Rough figures, taken from calculations and perturbed at random

approximate HSE06 hybrid DFT predicts that a H interstitial in cuprite (Cu2O) (remark: the host may rearrange around H_i(-1)) has a transition level above valence band (0/-1) of 1.62 eV. approximate HSE06 hybrid DFT gives the La–Zr complex (La_Hf–Zr_Hf) in o-HfO2 (Pca21, #29) a transition level above valence band (0/-1) of 0.32 eV. approximate HSE06 hybrid DFT gives the Li–N complex (Li_Ga–N_O) in beta-Ga2O3 a transition level above valence band (0/-2) of 2.68 eV. approximate HSE06 hybrid DFT gives an Al-site vacancy in alpha-Al2O3 (R-3c, #167) (remark: the host may rearrange around v_Al(+1); v_Al can rearrange into a lower defect) a transition level above valence band (+1/0) of 1.54 eV. approximate HSE06 hybrid DFT gives the Cl–H complex (Cl_C–H_i) in 4H-SiC a transition level above valence band (+1/0) of 2.67 eV. approximate HSE06 hybrid DFT predicts that a nitrogen–silicon divacancy (V_N–V_Si) in β-Si3N4 (P63/m, #176) (remark: v_N–v_Si(-4) may not be converged; at or just beyond a band edge in HSE06) has a transition level above valence band (-3/-4) of 5.79 eV. approximate HSE06 hybrid DFT gives Si on Al's site in wurtzite AlN (P63mc) a transition level above valence band (+1/-1) of 5.99 eV. approximate HSE06 hybrid DFT predicts that the Cu–N complex (Cu_Zn–N_O) in ZnO has a transition level above valence band (0/-1) of 1.23 eV. approximate HSE06 hybrid DFT gives the Al–vacancy complex (Al_Si–V_O) in HfSiO4 (I41/amd, #141) a transition level above valence band (+1/0) of 3.51 eV. approximate HSE06 hybrid DFT gives the Li–vacancy complex (Li_Zn–V_Ga) in InGaZnO4 (P2/m, #10) (ordered alloy phase) (remark: the host may rearrange around Li_Zn–v_Ga(+2); the host may rearrange around Li_Zn–v_Ga(+1); Li_Zn–v_Ga can rearrange into a lower defect) a transition level above valence band (+2/+1) of 0.47 eV. approximate HSE06 hybrid DFT predicts that the Al–vacancy complex (Al_Ge–V_O) in quartz-type GeO2 has a transition level above valence band (0/-1) of 3.7 eV. approximate HSE06 hybrid DFT predicts that the O–Te complex (O_As–Te_As) in GaAs (remark: the host may rearrange around O_As–Te_As(0)) has a transition level above valence band (+2/0) of 0.88 eV. approximate HSE06 hybrid DFT gives the Te–vacancy complex (Te_As–V_In) in CuAu-I ordered InGaAs2 (P-4m2, #115) (ordered alloy phase) a transition level above valence band (0/-1) of 0.43 eV. approximate HSE06 hybrid DFT predicts that the Ge–Zr complex (Ge_La–Zr_La) in hexagonal La2O3 (remark: Ge_La–Zr_La(0) has rearranged away from the named sites; the host may rearrange around Ge_La–Zr_La(0)) has a transition level above valence band (0/-2) of 4.41 eV. approximate HSE06 hybrid DFT predicts that a substitutional N atom in Si has a transition level above valence band (0/-1) of 0.87 eV. approximate HSE06 hybrid DFT gives the S–Te complex (S_P–Te_P) in GaP (remark: the host may rearrange around S_P–Te_P(0)) a transition level above valence band (+2/0) of 2.07 eV. approximate HSE06 hybrid DFT predicts that an oxygen divacancy (V_O–V_O) in rutile TiO2 (remark: sensitive to the host's soft mode; v_O–v_O(+4) may not be converged) has a transition level above valence band (+4/0) of 3.97 eV. approximate HSE06 hybrid DFT predicts that the N–N complex (N_O–N_O) in monoclinic ZrO2 (remark: N_O–N_O(+6) may not be converged) has a transition level above valence band (+6/+4) of 0.89 eV. approximate HSE06 hybrid DFT predicts that the N–vacancy complex (N_O–V_O) in bixbyite Y2O3 has a transition level above valence band (+1/0) of 3.18 eV. approximate HSE06 hybrid DFT gives the Si–O complex (Si_In–O_i) in bixbyite In2O3 (Ia-3, #206) a transition level above valence band (+2/+1) of 0.49 eV. approximate HSE06 hybrid DFT predicts that the Te–Te complex (Te_As–Te_As) in AlAs (remark: the host may rearrange around Te_As–Te_As(0)) has a transition level above valence band (+2/0) of 1.85 eV. approximate HSE06 hybrid DFT predicts that the Be–C complex (Be_B–C_N) in c-BN has a transition level above valence band (0/-1) of 1.92 eV. approximate HSE06 hybrid DFT predicts that the Ag–vacancy complex (Ag_Cd–V_Te) in CdTe has a transition level above valence band (+1/-1) of 1.05 eV. approximate HSE06 hybrid DFT predicts that the Hf–N complex (Hf_Si–N_O) in alpha-quartz SiO2 (remark: the host may rearrange around Hf_Si–N_O(+4); Hf_Si–N_O(+4) may not be converged; Hf_Si–N_O(+3) may not be converged) has a transition level above valence band (+4/+3) of 0 eV.